Crystal & Theory & Remark & Band offset CBM(In0.125Ga0.875N) − CBM(ZnO) [eV] \\
\hline
interface of ZnO with Ga0.875In0.125N, pseudomorphic on GaN(0001) & ML-HSE06 + SOC & this method failed a lab check & 0.0 \\